Within ML-r2SCAN+rVV10, a Sn (100) coating on Si$_{2}$N$_{2}$O (010) (remark: this method failed a lab check) is found to have an interfacial work of separation of 1.13 J m-2.
Within ML-HSEsol, BeAl3As3Se (space group Pmn21) (remark: without LO-TO splitting) is found to have a maximum zone-center phonon frequency (no LO-TO splitting) of 509 cm⁻¹.